Estimates for ideal, clean interfaces

Calculations on rhombohedral Ni₃C(011̄2)/tetragonal CuGaSe₂(110) with ML-predicted r²SCAN+rVV10 (remark: this method failed a lab check: work of separation) yield a work of separation of 2.12 J/m². With ML-predicted r²SCAN+rVV10, we obtain for P-43m Cu3VS4(110) on R-3m SrCN2(01-12) a work of separation of 0.81 J/m². With ML-predicted r²SCAN+rVV10, we obtain for orthorhombic Cu₃Sn(100)/hexagonal ZrB₂(112̄0) a work of separation of 3.04 J/m². Calculations on tetragonal NbAs(103)/rhombohedral PtTe(0001) with ML-predicted r²SCAN+rVV10 yield a work of separation of 0.78 J/m². Calculations on cubic V₃Si(100)/cubic ZrN(100) with ML-predicted r²SCAN+rVV10 yield a work of separation of 3.55 J/m². Calculations on Cmcm Hf3AlN(010) on Fddd TiSi2(010) with ML-predicted r²SCAN+rVV10 yield a work of separation of 3.79 J/m². With ML-predicted r²SCAN+rVV10, we obtain for hexagonal Ru(101̄0)/cubic LaSe(100) a work of separation of 3.07 J/m². Calculations on α-Ti₃SiC₂(0001)/tetragonal MnPd(001) with ML-predicted r²SCAN+rVV10 yield a work of separation of 3.98 J/m². With ML-predicted r²SCAN+rVV10, we obtain for A15 Nb₃Au(110)/cubic PbS(110) (remark: this method failed a lab check: work of separation) a work of separation of 2.63 J/m². With ML-predicted r²SCAN+rVV10, we obtain for I4/mmm NbGa3(001) on Pnma SrZrO3(010) (remark: this method failed a lab check: work of separation) a work of separation of 1.28 J/m². Calculations on P63/mmc Be(10-11) on P4/mcc NbTe4(100) with ML-predicted r²SCAN+rVV10 yield a work of separation of 0.66 J/m². Calculations on hexagonal CdSe(112̄0)/cubic Ca₃BiN(110) with ML-predicted r²SCAN+rVV10 yield a work of separation of 0.73 J/m². Calculations on antiperovskite Ti₃InN(111)/fcc Co(100) with ML-predicted r²SCAN+rVV10 yield a work of separation of 4.6 J/m². With ML-predicted r²SCAN+rVV10, we obtain for tetragonal ZrS(001)/orthorhombic CoAsS(010) (remark: this method failed a lab check: work of separation) a work of separation of 0.65 J/m². Calculations on Pm-3m YbPd(110) on I4/m Ta4N5(001) with ML-predicted r²SCAN+rVV10 yield a work of separation of 2.03 J/m². With ML-predicted r²SCAN+rVV10, we obtain for tetragonal TiAl₃(112)/hexagonal Ti₂GaC(0001) a work of separation of 3.95 J/m². With ML-predicted r²SCAN+rVV10, we obtain for V(110)/scheelite-structured SrMoO₄(112) (remark: this method failed a lab check: a work of adhesion's change between two substrates) a work of separation of 2.24 J/m². With ML-predicted r²SCAN+rVV10, we obtain for tetragonal BaSe₃(100)/rhombohedral LaCuO₂(011̄2) a work of separation of 0.52 J/m². With ML-predicted r²SCAN+rVV10, we obtain for cubic Ge(100)/cubic SrZrO₃(100) a work of separation of 1.79 J/m². Calculations on Pt(001)/rock salt-structured ZrN(001) with ML-predicted r²SCAN+rVV10 (remark: this method has passed no lab check, and failed one on pairs that react) yield a work of separation of 3.96 J/m². Calculations on Pm-3m LaMg(100) on Pm-3m NbIr3(110) with ML-predicted r²SCAN+rVV10 yield a work of separation of 4.17 J/m². With ML-predicted r²SCAN+rVV10, we obtain for Fm-3m Au(111) on I41md TaAs(001) a work of separation of 3.63 J/m². Calculations on tetragonal BaNb₄O₆(100)/TaN(101̄0) [P6̄m2] with ML-predicted r²SCAN+rVV10 yield a work of separation of 3.64 J/m². With ML-predicted r²SCAN+rVV10, we obtain for Fd-3m Ca2Ta2O7(110) on Pm-3m SrZrO3(110) a work of separation of 1.2 J/m². With ML-predicted r²SCAN+rVV10, we obtain for cubic YMg(100)/hexagonal NbN(101̄0) a work of separation of 3 J/m². With ML-predicted r²SCAN+rVV10, we obtain for tetragonal Ba₂Nb₅O₉(001)/tetragonal CuBSe₂(101) (remark: this method failed a lab check: work of separation) a work of separation of 0.94 J/m². Calculations on Fm-3m TbAs(100) on Fm-3m Rh(110) with ML-predicted r²SCAN+rVV10 yield a work of separation of 3.08 J/m². Calculations on orthorhombic Hf₃AlN(010)/cubic Cu₃Au(110) with ML-predicted r²SCAN+rVV10 yield a work of separation of 4.08 J/m². Calculations on I41md TaP(101) on Pmn21 WTe2(001) with ML-predicted r²SCAN+rVV10 yield a work of separation of 0.66 J/m². With ML-predicted r²SCAN+rVV10, we obtain for D03 LaMg₃(110)/CsCl-type HoHg(110) a work of separation of 2.02 J/m². Calculations on tetragonal TaTe₄(100)/chalcopyrite AgAlTe₂(101) with ML-predicted r²SCAN+rVV10 (remark: this method failed a lab check: work of separation) yield a work of separation of 0.28 J/m². With ML-predicted r²SCAN+rVV10, we obtain for Fm-3m ZrO2(110) on R-3m RbDyO2(10-14) a work of separation of 1.63 J/m².